# Estimates from a network trained on simulations for known or invented materials (not first-principles results)

Calculations on a dilute Ag solute in Sb (R-3m) with ML-r2SCAN+rVV10 yield a solution energy E_sol (elemental solute reference) of 0.87 eV.